Surrogate-model predictions

hexagonal Dy(10-10) on orthorhombic CaAg(111) was studied in ML-predicted r²SCAN+rVV10, where its work of interfacial separation equals 1.54 J/m^2.

Fm-3m Co(100) on I41md NbAs(103) was studied in ML-predicted r²SCAN+rVV10, where its work of interfacial separation equals 2.96 J/m^2.

Within ML-predicted r²SCAN+rVV10, the Be(0001)–SrO(110) interface (remark: this method failed a lab check: a work of adhesion's change between two substrates) is found to have a work of separation (WoS) of 1.65 J/m^2.

ferroelectric orthorhombic HfO₂(110) on chalcopyrite CuBS₂(101) was studied in ML-predicted r²SCAN+rVV10, where its work of interfacial separation equals 1.2 J/m^2.

TaN(11-20) (P-62m) on hexagonal BaAg₅(10-10) was studied in ML-predicted r²SCAN+rVV10, where its work of interfacial separation equals 1.74 J/m^2.

Within ML-predicted r²SCAN+rVV10, hexagonal FeSn(20-21) on triclinic HfZrO₄(101) [baddeleyite (-101)] (remark: this method failed a lab check: work of separation) is found to have a work of interfacial separation of 0.94 J/m^2.

CdSb-type ZnAs(010) on orthorhombic LaGaO₃(100) was studied in ML-predicted r²SCAN+rVV10, where its work of interfacial separation equals 1.08 J/m^2.

cubic Ir(111) on rhombohedral RbTmO₂(0001) was studied in ML-predicted r²SCAN+rVV10 (remark: this method failed a lab check: work of separation), where its work of interfacial separation equals 0.55 J/m^2.

Within ML-predicted r²SCAN+rVV10, marcasite-type CuSe₂(001) on tetragonal Dy₂O₂Te(101) (remark: this method failed a lab check: work of separation) is found to have a work of interfacial separation of 0.73 J/m^2.

orthorhombic ScSi(001) on tetragonal PtS(110) was studied in ML-predicted r²SCAN+rVV10 (remark: this method failed a lab check: work of separation), where its work of interfacial separation equals 3.24 J/m^2.

Within ML-predicted r²SCAN+rVV10, I-42m Cu2WS4(001) on Fm-3m SrO(100) is found to have a work of interfacial separation of 0.43 J/m^2.

Within ML-predicted r²SCAN+rVV10, orthorhombic AlInN₂(100) [wurtzite (11-20)] on cuprite Cu₂O(111) is found to have a work of interfacial separation of 1.85 J/m^2.